Surrogate-model predictions

Crystal, Symmetry, System, Method, Remark, (5−/4−) thermodynamic transition level above the valence band edge [eV]
hafnia, Pca2₁, Sn(Hf)-Ta(Hf) complex, surrogate HSE06, shallow levels aren't counted, 5.55